Predictions of a model fitted to DFT for real and hypothetical materials (not calculations):

Na₃VSe₄ (P-43m) by ML-r2SCAN shifted to the HSE06 gap + spin-orbit coupling → absorption threshold for vertical transitions at α = 10 μm⁻¹ 2.78 eV
La3Pd3Au (Cmcm) by ML-DFT (r2SCAN) → reflectivity (550 nm) 45.8 %
Mg₃Sc₂Ti₅P₁₀Pt₁₀ (P-4m2) by ML-DFT (r2SCAN) → cohesive energy with SOC 5.08 eV per atom
TiMg₄Zn₂Sn (P4/mmm) by ML-DFT (r2SCAN) → reflectivity (450 nm) 60.9 %
Ba₃In₂UO₉ (P-3m1) by ML-DFT (r2SCAN) → hole eff. mass (ab plane) 1.47 m_e
Ca₂Ni₃O₈ (C2/m) by ML-r2SCAN + spin-orbit coupling → valence-band spin-splitting constant 0.0000 eV Å
CuHg2InTe4 (Cm) by ML-hybrid DFT (HSE06) → predicted band-gap energy (incl. SOC) 0.10 eV
RbMgF3 (P63/mmc), interstitial H, in the growth that favours it most by ML-r2SCAN with HSE06 band edges (remark: further charges may be stable) → ΔEf(q = -1) with the Fermi energy at the VBM 10.18 eV
Sr₈FeAg₆ClO₁₃ (P3₁) by ML-DFT (r2SCAN) → predicted min. direct gap 0.73 eV
Sr₈AgGa₂ (Cm) by ML-DFT (r2SCAN) → Im ε_inter at ħω = 5 eV 2.46
Hf₆NTe₂ (P-62m) by ML-DFT (r2SCAN) → Im ε_inter at ħω = 2 eV 23.2
LaHf₂Ni₉ (R-3m) by ML-DFT (r2SCAN) → Im ε_inter at ħω = 3 eV 14.6